formula; space group; theory; ionization energy [eV]
LaAsO3(10-17); #166; ML-r2SCAN; 5.5
SnTa4Sb4O21(010); #13; ML-r2SCAN; 6.5